Note: every value here is a machine-learned estimate of the named method's result; none was calculated or measured. Some random noise has been added.

Within ML-predicted HSE06, the binding energy (neutral pair relative to its separate neutral parts, positive if bound) for SnO containing substitutional Ti on the Sn site and a single O vacancy as nearest neighbours comes to about -0.2 eV.
Entry for the nearest-neighbour configuration of Li at an interstitial site and a single Ge atom replacing Ga in In0.5Ga0.5As, with In and Ga in alternate (001) planes (the real alloy is mostly random): ML-predicted HSE06 pair stabilization energy (energy saved by combining two neutral defects into a neutral complex) = 0.0 eV.
The ML-predicted HSE06 defect-defect binding energy for Ba on the Ca sublattice as a nearest neighbour of an extra H atom between lattice sites in CaF2 (remark: all defects neutral) is 1.0 eV.
For a complex of Ru at an interstitial site and an extra vanadium atom between lattice sites at nearest-neighbour separation in LaAlO3, the binding energy (neutral pair relative to its separate neutral parts, positive if bound) at the ML-predicted HSE06 level of theory is 1.5 eV.
For crystalline InGaZnO4, with Ga and Zn ordered in rows containing an extra Zn atom between lattice sites and Ba on the In sublattice as nearest neighbours (remark: all defects neutral), the ML-predicted HSE06 defect-defect binding energy is about 2.8 eV.
As for a defect pair in orthorhombic Si2N2O with an extra Sc atom between lattice sites next to N at an interstitial site, the pair dissociation energy (energy needed to split the neutral pair into isolated neutral defects) with ML-predicted HSE06 comes out at 5.1 eV.
